Approximate values: calculated results with some random noise added.

Here the segregation energy relative to bulk silicon for S substituting for Ge or Si at the Si/Si0.75Ge0.25(001) interface (1.66×10¹⁴ per cm²) (remark: the alloy is an ordered stand-in) is given by approximate r2SCAN meta-GGA as -0.09 eV.
Property: bulk-to-interface segregation energy ΔE_seg (In0.5Al0.5As bulk reference); system: Cl as an interstitial at the interface of In0.5Al0.5As on In0.5Ga0.5As(001) (1.44×10¹⁴ per cm²); approximate HSE06 hybrid DFT value: about 0.0 eV.
For Te substituting for Ge or Si at the Si0.5Ge0.5/Si(111) heterointerface (0.65×10¹⁴ per cm²) (remark: the alloy is an ordered stand-in), the bulk-to-interface segregation energy ΔE_seg (Si0.5Ge0.5 bulk reference) expected from approximate r2SCAN meta-GGA is 0.00 eV.
Within approximate r2SCAN meta-GGA, the bulk-to-interface segregation energy ΔE_seg (Si0.5Ge0.5 bulk reference) for the hydrogen interstitial defect at the interface formed by Si0.5Ge0.5 on the (111) face of silicon (0.65×10¹⁴ per cm²) (remark: the alloy is an ordered stand-in) comes to -0.02 eV.
Based on approximate r2SCAN meta-GGA, the segregation energy relative to bulk silicon for the oxygen interstitial defect at the interface formed by Si0.75Ge0.25 on the (001) face of silicon (0.84×10¹⁴ per cm²) (remark: the alloy is an ordered stand-in; a nearly equal site gives another shift) is estimated at -0.05 eV.
Property: bulk-to-interface segregation energy ΔE_seg (Si0.25Ge0.75 bulk reference); system: P in place of Ge or Si at the interface of Ge on Si0.25Ge0.75(001) (1.59×10¹⁴ per cm²) (remark: the alloy is an ordered stand-in); approximate HSE06 hybrid DFT value: -0.03 eV.
Here the bulk-to-interface segregation energy ΔE_seg (Si0.75Ge0.25 bulk reference) for Be substituting for Ge or Si at the Si0.75Ge0.25/Si(001) heterointerface (1.69×10¹⁴ per cm²) (remark: the alloy is an ordered stand-in) is given by approximate r2SCAN meta-GGA as 0.09 eV.
Question: For Zn in place of Ge or Si at the interface of Si0.75Ge0.25 on Si(110) (0.6×10¹⁴ per cm²) (remark: the alloy is an ordered stand-in), what is the segregation energy relative to bulk silicon in approximate r2SCAN meta-GGA? Answer: -0.21 eV.
With approximate r2SCAN meta-GGA, the bulk-to-interface segregation energy ΔE_seg (Si0.5Ge0.5 bulk reference) for Sb substituting for Ge or Si at the Si0.5Ge0.5/Si(110) heterointerface (1.19×10¹⁴ per cm²) (remark: the alloy is an ordered stand-in) is 0.05 eV.
With the approximate HSE06 hybrid DFT functional, the segregation energy relative to bulk silicon for Ga substituting for Ge or Si at the Si0.5Ge0.5/Si(111) heterointerface (1.95×10¹⁴ per cm²) (remark: the alloy is an ordered stand-in) works out to about -0.29 eV.
What does approximate r2SCAN meta-GGA give for the bulk-to-interface segregation energy ΔE_seg (GaN bulk reference) of B in place of Ga or In at the interface of In0.25Ga0.75N on GaN(0001) (0.71×10¹⁴ per cm²)? about -0.4 eV.
The value we adopt for the approximate HSE06 hybrid DFT bulk-to-interface segregation energy ΔE_seg (InP bulk reference) of Be_Ga or Be_In at the In0.5Ga0.5As/InP(001) interface (1.43×10¹⁴ per cm²) is about -0.3 eV.
Note on Be substituting for Ge or Si at the Si0.5Ge0.5/Si(110) heterointerface (1.19×10¹⁴ per cm²) (remark: the alloy is an ordered stand-in): bulk-to-interface segregation energy ΔE_seg (Si0.5Ge0.5 bulk reference) with approximate r2SCAN meta-GGA is 0.1 eV.
For Zn in place of Al, Ga or In at the interface of In0.5Al0.5P on In0.5Ga0.5P(001) (0.78×10¹⁴ per cm²), the bulk-to-interface segregation energy ΔE_seg (In0.5Al0.5P bulk reference) expected from approximate r2SCAN meta-GGA is -0.13 eV.
The approximate r2SCAN meta-GGA data give the bulk-to-interface segregation energy ΔE_seg (In0.5Ga0.5P bulk reference) for an interfacial Sn impurity occupying the Al, Ga or In site in the In0.5Al0.5P-on-In0.5Ga0.5P(001) heterostructure (1.55×10¹⁴ per cm²) as about 0.01 eV.
When an interfacial B_Ge or B_Si defect in the Ge/Si(110) heterostructure (0.8×10¹⁴ per cm²) is treated with approximate r2SCAN meta-GGA, the segregation energy relative to bulk germanium is 0.04 eV.
If approximate HSE06 hybrid DFT is used for S in place of Ge or Si at the interface of Si0.5Ge0.5 on Si(111) (1.95×10¹⁴ per cm²) (remark: the alloy is an ordered stand-in), the resulting bulk-to-interface segregation energy ΔE_seg (Si0.5Ge0.5 bulk reference) is about -0.2 eV.
The segregation energy relative to bulk silicon that approximate r2SCAN meta-GGA assigns to Br as an interstitial at the interface of Ge on Si(110) (0.8×10¹⁴ per cm²) (remark: another sort of site lies lower) is -0.3 eV.
